formula; method; remark; energy of formation [eV/atom]
amorphous Bi–Si–Se (61 at.% Bi, 15 at.% Si and 24 at.% Se); ML-r2SCAN+rVV10; a learned potential made the glass; -0.1
amorphous Ge–As–Sb–Te (49 at.% Ge, 9 at.% As, 22 at.% Sb and 20 at.% Te); ML-r2SCAN+rVV10; a learned potential made the glass; 0.1
amorphous ScTaOx (Sc:Ta = 57:43); ML-r2SCAN+rVV10; a learned potential made the glass; -3.4
amorphous Sn–Ge–Se (16 at.% Sn, 18 at.% Ge and 66 at.% Se); ML-r2SCAN+rVV10; a learned potential made the glass; -0.2
amorphous Fe78Ca13K9 oxide; ML-r2SCAN+rVV10; a learned potential made the glass; -2.2
amorphous Ni–Ta–B–P (30 at.% Ni, 12 at.% Ta, 31 at.% B and 27 at.% P); ML-r²SCAN; a learned potential made the glass; -0.2
amorphous Ge–Te–Se (28 at.% Ge, 45 at.% Te and 27 at.% Se); ML-r2SCAN+rVV10; a learned potential made the glass; 0.0
amorphous Si-Al-O-N (cation ratio Si:Al = 94:6, N/(N+O) = 0.6); ML-r2SCAN+rVV10; a learned potential made the glass; -1.7